At the ML-r2SCAN level, a neutral S vacancy in TlTbS2 [R-3m] (S-rich) shows an E_form of 4.38 eV.

According to ML-r2SCAN+U, a neutral Sr vacancy in SrYCoO₄ [Aem2, orthorhombic] (in the strontium-rich limit) has an E_form of 8.55 eV.

At the ML-r2SCAN level, a neutral Ta vacancy in TaNbMo2 [P4/mmm] (Ta-rich) shows an E_form of 4.06 eV.

At the ML-r2SCAN level, a neutral O vacancy in Na₂ZnTiO₄ [I-4, tetragonal] (in the oxygen-rich limit) shows an E_form of 5.30 eV.

At the ML-r2SCAN level, a neutral Mo vacancy in Mo₂₃N₆ [Fm-3m, cubic] (in the molybdenum-rich limit) shows an E_form of 0.72 eV.

According to ML-r2SCAN+rVV10, a neutral In vacancy in Al4InAs3P2 [Pm] (In-rich) has an E_form of 4.22 eV.

According to ML-r2SCAN, a neutral Ni vacancy in CaNiSi₂ [Cmcm, orthorhombic] (in the nickel-rich limit) has an E_form of 1.86 eV.

At the ML-r2SCAN level, a neutral O vacancy in strontium metaphosphate (SrP₂O₆) [P2₁/c, monoclinic] (in the oxygen-rich limit) shows an E_form of 3.98 eV.

At the ML-r2SCAN level, a neutral Rh vacancy in Rh₆CuIn₅ [Cmmm, orthorhombic] (in the rhodium-rich limit) shows an E_form of 0.90 eV.

At the ML-r2SCAN level, a neutral S vacancy in NaTlS₂ [Pna2₁, orthorhombic] (in the sulfur-rich limit) shows an E_form of 1.22 eV.

At the ML-r2SCAN level, a neutral Ru vacancy in NdRu₂O₅ [Pnma, orthorhombic] (in the ruthenium-rich limit) shows an E_form of 1.28 eV.

At the ML-r2SCAN level, a neutral Ag vacancy in Ag2MgGeS4 [Pc] (Ag-rich) shows an E_form of 1.23 eV.

At the ML-r2SCAN+rVV10 level, a neutral Ge vacancy in K₂GeAs₂ [Ibam, orthorhombic] (in the germanium-rich limit) shows an E_form of 2.10 eV.

According to ML-r2SCAN, a neutral O vacancy in Ca2FeAlSiO3 [P4/nmm] (O-rich) has an E_form of 5.93 eV.

According to ML-r2SCAN, a neutral Al vacancy in Al₃Fe₄ [C2/m, monoclinic] (in the aluminum-rich limit) has an E_form of 1.80 eV.

At the ML-r2SCAN level, a neutral F vacancy in InGe7F32 [I-43m] (F-rich) shows an E_form of 1.99 eV.

At the ML-r2SCAN+rVV10 level, a neutral Sn vacancy in Sr₅RhSn₂ [I4/mcm, tetragonal] (in the tin-rich limit) shows an E_form of 2.39 eV.

According to ML-r2SCAN, a neutral Hf vacancy in SrHfSnS₅ [Pbam, orthorhombic] (in the hafnium-rich limit) has an E_form of 7.45 eV.

At the ML-r2SCAN level, a neutral Sc vacancy in Sc₄Ti₃O₁₂ [P-1, triclinic] (in the scandium-rich limit) shows an E_form of 12.82 eV.

According to ML-r2SCAN, a neutral As vacancy in MgTa₂(As₂O₇)₃ [P2₁/c, monoclinic] (in the arsenic-rich limit) has an E_form of 8.46 eV.

At the ML-r2SCAN+rVV10 level, a neutral Zn vacancy in ZnAl₂SnP₄ [I-4, tetragonal] (in the zinc-rich limit) shows an E_form of 3.93 eV.

According to ML-r2SCAN+U, a neutral Nd vacancy in pyrochlore neodymium dititanate (in the neodymium-rich limit) has an E_form of 12.53 eV.

At the ML-r2SCAN level, a neutral Li vacancy in cesium lithium chromate (CsLiCrO₄) [F-43m, cubic] (in the lithium-rich limit) shows an E_form of 5.76 eV.

According to ML-r2SCAN+rVV10, a neutral O vacancy in gallium oxide (Ga₂O₃) [P-1, triclinic] (in the oxygen-rich limit) has an E_form of 4.47 eV.

At the ML-r2SCAN+rVV10 level, a neutral Ga vacancy in In3GaAs4 [P-43m] (Ga-rich) shows an E_form of 3.65 eV.

At the ML-r2SCAN level, a neutral Ba vacancy in Ba₂GaRuO₆ [Fm-3m, cubic] (in the barium-rich limit) shows an E_form of 8.63 eV.

According to ML-r2SCAN, a neutral Ba vacancy in BaCa₂Au₄ [P-1, triclinic] (in the barium-rich limit) has an E_form of 2.80 eV.

According to ML-r2SCAN, a neutral N vacancy in Zr₃MoN₆ [P-62m, hexagonal] (in the nitrogen-rich limit) has an E_form of 0.75 eV.

At the ML-r2SCAN level, a neutral Ir vacancy in Sb28IrAu3 [Fm-3m] (Ir-rich) shows an E_form of 1.91 eV.

According to ML-r2SCAN, a neutral Ga vacancy in Ti2GaSi [P21] (Ga-rich) has an E_form of 2.43 eV.

At the ML-r2SCAN level, a neutral Rh vacancy in NbRh₂ [Pnma, orthorhombic] (in the rhodium-rich limit) shows an E_form of 2.15 eV.

At the ML-r2SCAN+rVV10 level, a neutral S vacancy in Na₄HfAg₂SnSe₂S₅ [Pmm2, orthorhombic] (in the sulfur-rich limit) shows an E_form of 1.74 eV.